Estimates for ideal, clean interfaces

cubic LuPd(111) on an orthorhombic TlF(001) substrate / ML-predicted r2SCAN+rVV10 (remark: this method failed a lab check: work of separation) / work of separation (WoS): 1.73 J m⁻²
Ce(001)/Mo-ended rhombohedral MoB2-type MoB2(0001) interface / ML-predicted r2SCAN+rVV10 (remark: this method has passed no lab check, and failed one on pairs that react) / interfacial cleavage energy: 3.22 J m⁻²
hexagonal Ti(0001) on a rhombohedral RbTbSe2(10-14) substrate / ML-predicted r2SCAN+rVV10 (remark: this method failed a lab check: work of separation) / work of separation (WoS): 1.5 J m⁻²
hexagonal PdTe(10-10) on a tetragonal Sn(101) substrate / ML-predicted r2SCAN+rVV10 / work of separation (WoS): 0.84 J m⁻²
hexagonal Ti2AlC(0001) on a rhombohedral RbHoS2(0001) substrate / ML-predicted r2SCAN+rVV10 (remark: this method failed a lab check: work of separation) / work of separation (WoS): 0.33 J m⁻²
CrB-type NiB(010) on a tetragonal Ni3P(100) substrate / ML-predicted r2SCAN+rVV10 / work of separation (WoS): 3.26 J m⁻²
P6/mmm MgB2(10-10) on P6222 NbSi2(0001) / ML-predicted r2SCAN+rVV10 / work of separation (WoS): 3.47 J m⁻²
cubic GeTe(110) on a tetragonal AgInSe2(103) substrate / ML-predicted r2SCAN+rVV10 / work of separation (WoS): 0.48 J m⁻²
tetragonal Ni3P(110) on a cubic LaP(100) substrate / ML-predicted r2SCAN+rVV10 (remark: this method failed a lab check: work of separation) / work of separation (WoS): 1.81 J m⁻²
WC-type ZrTe(11-20) on a cubic Fe(100) substrate / ML-predicted r2SCAN+rVV10 / work of separation (WoS): 2.1 J m⁻²
Fm-3m Pd(100) on P63/mmc Ti3Al(20-21) / ML-predicted r2SCAN+rVV10 / work of separation (WoS): 5.65 J m⁻²
SiC(111)B (F-43m) on a trigonal CaI2(0001) substrate / ML-predicted r2SCAN+rVV10 / work of separation (WoS): 0.31 J m⁻²
orthorhombic LaRh(010) on an α-Pt2Si(100) substrate / ML-predicted r2SCAN+rVV10 / work of separation (WoS): 2.65 J m⁻²
hexagonal MgB2(10-10) on an orthorhombic NiSi(111) substrate / ML-predicted r2SCAN+rVV10 / work of separation (WoS): 3.77 J m⁻²
Rh(111) on Sr-ended SrVO3(001) (cubic perovskite structure) / ML-predicted r2SCAN+rVV10 (remark: this method has passed no lab check, and failed one on pairs that react) / interfacial cleavage energy: 1.31 J m⁻²
R-3m Bi(01-12) on P3221 SiO2(10-11) / ML-predicted r2SCAN+rVV10 (remark: this method failed a lab check: work of separation) / work of separation (WoS): 1.01 J m⁻²
C2/m Pt3Si(110) on I4/mmm Gd2BiO2(103) / ML-predicted r2SCAN+rVV10 / work of separation (WoS): 1.93 J m⁻²
TiAl(101)/Sn-ended 211 MAX-type Ti2SnC(0001) interface / ML-predicted r2SCAN+rVV10 (remark: this method has passed no lab check, and failed one on pairs that react) / interfacial cleavage energy: 2.8 J m⁻²
hexagonal Pt2Ge(10-11) on a body-centered tetragonal In(110) substrate / ML-predicted r2SCAN+rVV10 / work of separation (WoS): 2.48 J m⁻²
cubic CdSe(110) on an orthorhombic RuSb2(010) substrate / ML-predicted r2SCAN+rVV10 / work of separation (WoS): 0.95 J m⁻²
I4/mcm Mo5Si3(100) on I4/mcm Fe2B(101) / ML-predicted r2SCAN+rVV10 / work of separation (WoS): 4.41 J m⁻²
Pm-3m SrMg(100) on P4/nmm BaHCl(001) / ML-predicted r2SCAN+rVV10 (remark: this method failed a lab check: work of separation) / work of separation (WoS): 0.36 J m⁻²
cubic AlSb(111)B on a cubic CdSe(111)A substrate / ML-predicted r2SCAN+rVV10 / work of separation (WoS): 1.89 J m⁻²
cubic RbBr(110) on a cubic antiperovskite Ca3PN(110) substrate / ML-predicted r2SCAN+rVV10 / work of separation (WoS): 0.61 J m⁻²